# Learned estimates of DFT results (not simulated directly)

With ML-r²SCAN+rVV10, we obtain for Cu(H2PO2)2 in P21/c an incompressibility of 23 GPa.